Estimates for ideal, clean interfaces

* ZnO(11−20) (wurtzite structure)/Be(0001) interface: ML-r2SCAN+rVV10 (remark: this method failed a lab check: a work of adhesion's change between two substrates) separation work 1.82 J m-2
* Ba2NF(01-12)/ThO2(111) stack: ML-r2SCAN+rVV10 ideal work of separation (W_sep) 0.34 J m-2
* Cmmm Ta5B6(010) on R-3c Ni3C(10-14): ML-r2SCAN+rVV10 ideal work of separation (W_sep) 5.66 J m-2
* Ni3B(010)/α-W(111) stack: ML-r2SCAN+rVV10 ideal work of separation (W_sep) 5.47 J m-2
* Ag(001) on ZrO2(210) (polar orthorhombic hafnia structure): ML-r2SCAN+rVV10 (remark: this method failed a lab check: a work of adhesion's change between two substrates) separation work 0.85 J m-2
* Pmmn Ag3Sn(100) on P-3m1 PtS2(0001): ML-r2SCAN+rVV10 (remark: this method failed a lab check: work of separation) ideal work of separation (W_sep) 0.77 J m-2
* V3Sn(100)/Pr2O2S(0001) stack: ML-r2SCAN+rVV10 (remark: this method failed a lab check: work of separation) ideal work of separation (W_sep) 1.67 J m-2
* N-terminated Ta2N(−12−11) (ε-Fe2N structure)/CoAl(110) interface: ML-r2SCAN+rVV10 (remark: this method has passed no lab check, and failed one on pairs that react) separation work 3.6 J m-2
* Pnma Co2Si(100) on Pm-3m Cu3Au(110): ML-r2SCAN+rVV10 ideal work of separation (W_sep) 3.89 J m-2
* Ir(111)/KTaO3(110) stack: ML-r2SCAN+rVV10 (remark: this method failed a lab check: work of separation) ideal work of separation (W_sep) 1.25 J m-2
* P41212 Ti5Si4(001) on Pm-3n Mo3Si(110): ML-r2SCAN+rVV10 ideal work of separation (W_sep) 4.76 J m-2
* P63/mmc Pm(0001) on P6222 TaGe2(0001): ML-r2SCAN+rVV10 ideal work of separation (W_sep) 2.95 J m-2
* TaN(10-10) (P-6m2)/Sr3Sn2O7(100) stack: ML-r2SCAN+rVV10 (remark: this method failed a lab check: work of separation) ideal work of separation (W_sep) 1.22 J m-2
* PdCoO2(0001)/B(11-20) stack: ML-r2SCAN+rVV10 (remark: this method failed a lab check: work of separation) ideal work of separation (W_sep) 4.71 J m-2
* Fm-3m Rh(111) on Fm-3m Pb(110): ML-r2SCAN+rVV10 ideal work of separation (W_sep) 2.69 J m-2
* orthorhombic perovskite BaTiO3(100)/Mg3NF3(100) stack: ML-r2SCAN+rVV10 ideal work of separation (W_sep) 3.04 J m-2